Output of a DFT surrogate for real and hypothetical materials (not simulated directly)

La4Ga7GeB4Ru8 [P-4]
functional: ML-r2SCAN
resistivity at 300 K: 75 μΩ cm

Ta2VBi2S4 [R3m]
functional: ML-PBEsol
resistivity at 300 K: 57 μΩ cm